Estimated by a model fitted to DFT

2H-MoS2 (space group P63/mmc), F on S's site next to Re on Mo's site / ML-estimated HSE06 / neutral complex dissociation energy: 0.39 eV
Si2N2O (space group Cmc21), vacancy on the Si sublattice directly beside one H atom in an interstitial position / ML-estimated HSE06 (remark: shallow levels aren't counted) / energy of the -2/-3 transition above the valence band top: 4.13 eV
3C-SiC, nearest-neighbor pair of substitutional W on the C sublattice and Se in place of one Si atom / surrogate HSE06 / binding energy of the neutral pair: 1.46 eV
monoclinic HfO2, extra Co atom between lattice sites next to the W_Hf substitutional defect / ML-predicted HSE06 (remark: shallow levels aren't counted) / +5/+4 charge-state transition energy above the VBM: 0.96 eV
zinc-blende InP, As_In-Ti_In pair / surrogate HSE06 / binding energy (Fermi level at mid-gap): -0.01 eV
bulk hexagonal BN, interstitial Na atom in the first coordination shell of one O atom in place of a host N atom / ML-estimated HSE06 (remark: shallow levels aren't counted) / 0/-1 level, VBM-referenced: 5.49 eV
α-Al2O3, nearest-neighbor pair of a Se_O substitution and La replacing an Al atom / ML-HSE06 / binding energy evaluated at the valence band's top: 0.76 eV
Si-I, 1NN complex of Cl occupying one Si site with the Mg-on-Si substitution / ML-predicted HSE06 / pair binding energy (Cl_Si(+2) + Mg_Si(-2) → Cl_Si–Mg_Si(0)): 3.1 eV
monoclinic ZrO2, Be on Zr's site next to F on O's site / ML-estimated HSE06 (remark: shallow levels aren't counted) / +1/-1 charge-state transition energy above the VBM: 1.18 eV
zinc-blende ZnTe, Cr interstitial in the +1 charge state / estimated HSE06 / diffusion barrier: 0.53 eV
hexagonal La2O3, Bi interstitial in charge state +1 / ML-estimated r2SCAN / kinetic barrier to long-range diffusion: 0.84 eV
Hf0.5Zr0.5O2 in hafnia's polar orthorhombic form, with Hf and Zr in alternate (001) planes, first-neighbour pair formed by substitutional W on the Zr site and one Fe atom in place of a host Zr atom / surrogate HSE06 / binding energy (positive if they attract) (between neutral defects): 2.99 eV
diamond, complex of nitrogen replacing a carbon atom and interstitial chromium / ML-HSE06 (remark: shallow levels aren't counted) / +2/+1 ionization level above the VBM: 0.72 eV
2H-WSe2, single Li interstitial as a nearest neighbour of In at a site normally held by W / ML-HSE06 / neutral binding energy: 1.75 eV
wurtzite AlN (space group P63mc), Ga_N-Na_i pair / estimated HSE06 (remark: shallow levels aren't counted) / ε(+2/+1) − E_V: 1.72 eV
rutile TiO2, substitutional Sn on the Ti site as a nearest neighbour of a single Ga atom replacing Ti / surrogate HSE06 (remark: shallow levels aren't counted) / +1/0 level, VBM-referenced: 0.31 eV
rutile SnO2, Zn on Sn's site next to interstitial Fe / ML-predicted HSE06 / energy released by the reaction Zn_Sn(-2) + Fe_i(+2) → Zn_Sn–Fe_i(0): 2.8 eV
β-Si3N4, substitutional Be on the Si site paired with Mg at a site normally held by Si at nearest-neighbour distance / ML-HSE06 (remark: shallow levels aren't counted) / ε(-3/-4) referenced to the valence band edge: 3.06 eV
germanium, nearest-neighbor pair of a Be atom at an interstitial site and Sb substituting for Ge / ML-estimated HSE06 / binding energy (positive if they attract) (Sb_Ge(+1) + Be_i(0) → Sb_Ge–Be_i(+1)): 0.35 eV
zinc-blende ZnS, Lu(i)^+3 / ML-predicted HSE06 / activation energy for migration: 1.38 eV
bixbyite In2O3, complex of an Ag_In substitution and chlorine replacing an oxygen atom / surrogate HSE06 / binding energy of the neutral pair: 2.48 eV
zinc-blende GaAs (space group F-43m), single P atom replacing Ga with the Se_As substitutional defect as its nearest neighbour / ML-HSE06 / binding energy associated with P_Ga(0) + Se_As(+1) → P_Ga–Se_As(+1): 0.72 eV
wurtzite GaN, N vacancy paired with an extra, interstitial F atom / surrogate HSE06 / binding energy in the neutral charge state: 4.13 eV
beta-Ga2O3, Be on Ga's site next to interstitial Na / surrogate HSE06 / complex binding energy for total charge +1: 0.47 eV